ML estimates (not simulated directly).

ML-r2SCAN predicts that the point defect V(Cu)⁰ in ThCu4Au in P-6m2 (Cu-rich) has an energy of formation of 0.74 eV.

ML-r2SCAN predicts that the point defect V(S)⁰ in Rb4Sr4SiSnAs4S4 in P21/c (S-rich) has an energy of formation of 4.21 eV.

ML-r2SCAN gives a neutral O vacancy in YBi2IrO8 in Cmmm (O-rich) an energy of formation of 1.23 eV.

ML-r2SCAN predicts that the point defect V(Sr)⁰ in SrPtGa in Pnma (Sr-rich) has an energy of formation of 2.54 eV.

ML-r2SCAN predicts that the point defect V(U)⁰ in UCr6Ge6 in Amm2 (U-rich) has an energy of formation of 2.23 eV.

ML-r2SCAN predicts that the point defect V(Rh)⁰ in CaCo2RhSi2 in Cmmm (Rh-rich) has an energy of formation of 2.79 eV.

ML-r²SCANh gives the point defect V(O)⁰ in KRb11BiNb3O16 in Cm (O-rich) an energy of formation of 1.48 eV.

ML-r2SCAN gives the point defect V(O)⁰ in CdP2O6 in P-31m (O-rich) an energy of formation of 4.97 eV.

ML-r²SCAN+rVV10 predicts that the point defect V(S)⁰ in Ca4Se3S in P2/c (S-rich) has an energy of formation of 5.53 eV.

ML-r²SCAN+rVV10 gives the point defect V(P)⁰ in Cd4AlPTe4 in F-43m (P-rich) an energy of formation of 2.87 eV.

ML-r2SCAN predicts that the point defect V(Na)⁰ in Na3MgN in P4/nmm (Na-rich) has an energy of formation of 0.62 eV.

ML-r²SCAN+U gives the point defect V(Fe)⁰ in huntite-type SmFe3(BO3)4 (Fe-rich) an energy of formation of 8.57 eV.

ML-r2SCAN gives a neutral Nd vacancy in Nd2TeO6 in P321 (Nd-rich) an energy of formation of 14.35 eV.

ML-r2SCAN gives the point defect V(B)⁰ in BiSc3(BO3)4 in R-3 (B-rich) an energy of formation of 9.38 eV.

ML-r²SCAN+rVV10 gives the point defect V(Se)⁰ in Sc3BSe6 in P3c1 (Se-rich) an energy of formation of 2.86 eV.

ML-r2SCAN gives the point defect V(Sn)⁰ in TbSnGe in Cmcm (Sn-rich) an energy of formation of 1.33 eV.

ML-r2SCAN predicts that the point defect V(Y)⁰ in Y2Si2O7 in P43212 (Y-rich) has an energy of formation of 15.67 eV.

ML-r²SCAN+rVV10 gives the point defect V(Se)⁰ in BaZnSnSe4 in Ama2 (Se-rich) an energy of formation of 1.72 eV.

ML-r2SCAN gives the point defect V(O)⁰ in MgCrON in Pca21 (O-rich) an energy of formation of 5.52 eV.

ML-HSE06 gives a neutral O vacancy in Si5O9Te in P21 (O-rich) an energy of formation of 5.05 eV.

ML-PBEsol predicts that the point defect V(In)⁰ in Ag2InGa in R-3m (In-rich) has an energy of formation of 0.58 eV.

ML-r²SCAN+U gives the point defect Vac(O)⁰ in Nb2VO6 in P42/mnm (O-rich) an energy of formation of 6.03 eV.

ML-r2SCAN gives the point defect V(Zr)⁰ in Zr5Al2In3Ni10 in P21/m (Zr-rich) an energy of formation of 2.89 eV.

ML-r²SCAN+U gives a neutral O vacancy in Cr2Ti3Sb(PO4)6 in P1 (O-rich) an energy of formation of 4.19 eV.